Y2In7Ge in P-4m2
functional: ML-r2SCAN
B_0: 56 GPa

CuSi4PdPt6O4 in Pm
functional: ML-r2SCAN
B_0: 144 GPa